These notes report only estimates from a machine-learned model of what the named methods would give, not calculations or measurements. Some random noise has been added.

Going by ML-estimated HSE06, the neutral-pair binding energy (positive when the pair is more stable than its separate neutral parts) for a complex of Cl substituting for N and the C-on-N substitution at nearest-neighbour separation in AlN should be about 4.7 eV.
This section concerns the W(110)-on-TaN(10-10) (tungsten carbide structure) interface carrying P at 14.2 atoms per nm² (remark: this method has passed no lab check, and failed one on pairs that react), whose work of separation (relaxed, with the impurity staying on whichever surface gives the lower energy) in ML-estimated r2SCAN+rVV10 is 0.3 J/m2.
Using ML-estimated r2SCAN+rVV10, we find that the work of separation for the Pt(001)/KCl(110) (rock salt structure) junction incorporating 6.5 O atoms per square nanometre (remark: this method failed a lab check: a work of adhesion's change between two substrates) is 0.7 J/m².
For the interfacial dopant segregation energy for Al at a site normally held by Si at the interface that Si(001) forms with amorphous Sc0.9Al0.1O1.5 (remark: an idealized interface; a learned potential made the glass), the ML-estimated r2SCAN value is -1.1 eV.
The interface segregation energy (lowest-energy interface site minus semiconductor bulk site) obtained with ML-estimated r2SCAN for Si occupying one Ge site at the amorphous Al0.8Y0.2O1.5/Ge(001) interface (remark: an idealized interface; a learned potential made the glass) is about -2.06 eV.
For the dopant segregation energy for an extra O atom between lattice sites at the MoSi2/Ge(110) interface (remark: an idealized interface), the ML-estimated r2SCAN value is about -1.0 eV.
Going by ML-estimated r2SCAN, the dopant segregation energy for an extra Zn atom between lattice sites at the interface of CoSi on Si(111) (remark: an idealized interface) should be about -1.88 eV.
With the ML-estimated HSE06 functional, the pair binding energy (energy of the isolated neutral defects minus that of the neutral pair) for a complex of a single Br atom replacing N and a single B interstitial at nearest-neighbour separation in Si3N4 works out to 0.5 eV.
The neutral-pair binding energy (positive when the pair is more stable than its separate neutral parts) obtained with ML-estimated HSE06 for one Au atom adsorbed on the sheet directly beside substitutional F on the Se site in monolayer MoSe2 is 1.11 eV.
